Estimates for ideal, clean interfaces

{"compound": "Fm-3m Al(110) on P4/nmm LaCuOSe(101)", "method": "surrogate r2SCAN+rVV10", "remark": "this method failed a lab check: work of separation", "work per unit area to separate the interface into two free surfaces [J/m²]": 1.3}
{"compound": "chromium(110)/barium tungstate (001) interface", "method": "surrogate r2SCAN+rVV10", "remark": "this method failed a lab check: a work of adhesion's change between two substrates", "reversible work per unit area to separate the interface into two free surfaces [J/m²]": 1.4}
{"compound": "titanium dioxide (110) [P4₂/mnm] deposited on CuScS₂(11-20)", "method": "surrogate r2SCAN+rVV10", "work per unit area to separate the interface into two free surfaces [J/m²]": 1.22}
{"compound": "BiTi₈O₇(010) deposited on LaZn₅(10-10)", "method": "surrogate r2SCAN+rVV10", "work per unit area to separate the interface into two free surfaces [J/m²]": 1.65}
{"compound": "TiRu(110) deposited on titanium aluminide (110)", "method": "surrogate r2SCAN+rVV10", "work per unit area to separate the interface into two free surfaces [J/m²]": 3.99}
{"compound": "Cmmm Nb5B6(010) on I41/amd YPO4(100)", "method": "surrogate r2SCAN+rVV10", "remark": "this method failed a lab check: work of separation", "work per unit area to separate the interface into two free surfaces [J/m²]": 1.4}
{"compound": "P63/mmc Nd(0001) on P63/mmc Zr(10-11)", "method": "surrogate r2SCAN+rVV10", "work per unit area to separate the interface into two free surfaces [J/m²]": 2.61}
{"compound": "molybdenum mononitride (10-10) deposited on PaAs(100)", "method": "surrogate r2SCAN+rVV10", "work per unit area to separate the interface into two free surfaces [J/m²]": 2.88}